compound  space group  case  method  remark  result
(013)-oriented CuGa₆Sb₇Te₈Cl₂₄ surface  P-1  -  ML-r²SCAN+rVV10  -  γ_surf 0.2 J/m^2
BiPtS  P2₁3  -  ML-r²SCAN+rVV10  -  predicted bandgap 0.0 eV
TiCoPdGe  F-43m  -  ML-r2SCAN meta-GGA  -  G-modulus 37 GPa
SrMnNiP₂  R-3m  -  ML-HSE06 hybrid DFT  -  predicted bandgap 0.0 eV
ZnBe3Mo4N8  Pm  (010) surface  ML-r2SCAN meta-GGA  -  γ_surf 2.5 J/m^2
Imma BaPbO3(121) on R-3m KPrS2(10-14)  -  -  ML-r²SCAN+rVV10 with HSE06 band edges  4f levels left out  valence band offset Ev(film) − Ev(substrate) -0.7 eV
interface of InAs₁₋ₓSbₓ (x = 0.1875) with AlAs₁₋ₓSbₓ (x = 0.5) on InP(001)  -  -  ML-HSE06 with spin–orbit coupling  this method failed a lab check  valence band offset Ev(first layer) − Ev(second layer) 0.4 eV
interface of β-(InₓLu₁₋ₓ)₂O₃ (x = 0.125) with β-Al₀.₇₅In₀.₅Ga₀.₇₅O₃ on β-Ga₂O₃(001)  -  -  an ML model of a dielectric-dependent hybrid with spin–orbit coupling  this method failed a lab check  valence band offset Ev(first layer) − Ev(second layer) 0.7 eV
amorphous Sb₀.₁₅Te₀.₅₄Se₀.₃₁  -  -  ML-r²SCAN+rVV10  a learned potential made the glass  ρ 5.5 g/cm^3
CaZnGa2Ge  I-4m2  -  ML-r2SCAN meta-GGA  -  G-modulus 24 GPa
InGaN₂(110) [wurtzite (10-10)]/BeS(110) interface  -  -  ML-r²SCAN+rVV10 with HSE06 band edges  -  valence band offset Ev(film) − Ev(substrate) 0.1 eV
Mn2CrCoSe6  R3  -  ML-r2SCAN meta-GGA  without LO-TO splitting  highest Γ-point phonon frequency 254 cm⁻¹